Surrogate-model predictions for materials that may not exist.

face-centered cubic platinum, dilute solid solution of vanadium by ML-DFT (r2SCAN) → heat of solution with respect to the pure elemental solute -2.62 eV
cubic SrTiO3(100)/spinel Ag2MoO4(110) heterojunction by ML-r²SCAN+rVV10 with HSE06 band edges → VBO (SrTiO3 relative to Ag2MoO4) -0.21 eV
strontium carbide (SrC2) (I4/mmm) by ML-GW (G₀W₀@r²SCAN) → predicted E_gap 3.96 eV
LaPd2K2 (P4/nmm), (103) surface by ML-DFT (r2SCAN) → electron work function 2.26 eV
Sr2BiTaO6 (P4mm) by ML-DFT (r2SCAN) → modulus of elasticity in shear 37.3 GPa
melt-quenched amorphous Pb0.38Ti0.35Bi0.27O1.485 by ML-DFT (r2SCAN) (remark: a learned potential made the glass) → static relative permittivity 24.8
interface of Si0.59375Ge0.40625 with In0.4375Al0.5625As0.75Sb0.25, coherently strained to (001)-oriented Si0.75Ge0.25 by ML-HSE06 + spin-orbit coupling (remark: this method failed a lab check) → VBO (Si0.59375Ge0.40625 relative to In0.4375Al0.5625As0.75Sb0.25) -0.33 eV
Al8Zn (P-31m) by ML-r²SCAN+rVV10 → modulus of elasticity in shear 36.2 GPa